Machine-learning estimates, not calculations

| Compound | Symmetry | Case | Theory | Remark | Result |
|---|---|---|---|---|---|
| alpha-alumina | R-3c | complex of bromine at the oxygen position and lanthanum at the aluminum position (Br_O–La_Al) | surrogate hybrid DFT (HSE06) | - | binding energy for Br_O⁺ + La_Al⁺ -> (Br_O–La_Al)²⁺ (energy released on pairing) 0.55 eV |
| β-gallium oxide | - | complex of tellurium at the oxygen position and yttrium at the gallium position (Te_O–Y_Ga) | estimated hybrid DFT (HSE06) | - | binding energy for EF at midgap (energy released on pairing) -0.08 eV |
| polar orthorhombic hafnium oxide | Pca2_1 | complex of nitrogen at the oxygen position and the nickel interstitial (N_O–Ni_i) | ML-predicted hybrid DFT (HSE06) | shallow levels aren't counted | (3+/2+) triple donor level below the conduction band 4.46 eV |
| 3C-silicon carbide | F-43m | migration of the Ru_C–v_C pair, 2- charge state | ML-estimated DFT (r2SCAN) | - | migration barrier 4.63 eV |
| wurtzite AlN | P63mc | As on N's site next to Mn on Al's site | ML-predicted hybrid DFT (HSE06) | - | binding energy for As_N⁰ + Mn_Al⁺ -> (As_N–Mn_Al)⁺ (energy released on pairing) 1.36 eV |
| zinc-blende GaAs | F-43m | S on As's site next to interstitial F | ML-predicted hybrid DFT (HSE06) | - | binding energy for EF at the CBM (energy released on pairing) 0.54 eV |
| gallium nitride (GaN) | - | complex of yttrium at the gallium position and interstitial nitrogen (Y_Ga–N_i) | estimated hybrid DFT (HSE06) | - | binding energy for Y_Ga⁰ + N_i⁻ -> (Y_Ga–N_i)⁻ (energy released on pairing) 0.52 eV |
| cubic diamond (carbon) | - | complex of selenium on a lattice site and the potassium interstitial (Se_C–K_i) | ML-predicted hybrid DFT (HSE06) | shallow levels aren't counted | (2+/+) double donor level above the valence band 2.08 eV |
| α-quartz silica | P3_221 | diffusion of interstitial nitrogen, 3+ charge state | ML-DFT (r2SCAN) | - | migration barrier 1.33 eV |
| silicon (Si) | - | complex of calcium on a lattice site and the oxygen interstitial (Ca_Si–O_i) | ML-estimated hybrid DFT (HSE06) | shallow levels aren't counted | (+/0) donor level above the valence band 0.13 eV |
| HfSiO4 | I41/amd | Be on Si's site next to Ta on Si's site | ML-estimated hybrid DFT (HSE06) | - | binding energy for Be_Si²⁻ + Ta_Si⁻ -> (Be_Si–Ta_Si)³⁻ (energy released on pairing) -0.35 eV |
| monoclinic zirconia | P2_1/c | diffusion of interstitial vanadium, neutral charge state | surrogate hybrid DFT (HSE06) | - | migration barrier 2.57 eV |
| HfZrO4 | Pc | La on Hf's site next to Mg on Zr's site, an ordered alloy | estimated hybrid DFT (HSE06) | - | binding energy for neutral pair from neutral constituents (energy released on pairing) 1.25 eV |
| β-silicon nitride | - | complex of silver at the silicon position and titanium at the silicon position (Ag_Si–Ti_Si) | ML-hybrid DFT (HSE06) | - | binding energy for EF at midgap (energy released on pairing) 0.36 eV |
| cubic indium oxide | - | complex of gallium at the indium position and phosphorus at the oxygen position (Ga_In–P_O) | ML-hybrid DFT (HSE06) | - | binding energy for Ga_In⁰ + P_O⁺ -> (Ga_In–P_O)⁺ (energy released on pairing) 0.96 eV |